monolayer GeSe on Sb(01-12) by ML-r2SCAN+rVV10 with HSE06 band edges (remark: this method failed a lab check) -> Schottky barrier Φ_n 1.02 eV